According to ML-DFT (r2SCAN), BaMg4Ag2Zn (R-3m, rhombohedral) has a plasma energy of 4.63 eV.
According to ML-DFT (r2SCAN), MgSc4Rh3Au3 (Pmmm, orthorhombic) has a plasma energy of 4.69 eV.
According to ML-DFT (r2SCAN), Mg2GaNi5 (P-31m) has a plasma energy of 3.71 eV.
According to ML-DFT (r2SCAN), Nb4InC2O (P-6m2, hexagonal) has a plasma energy of 4.49 eV.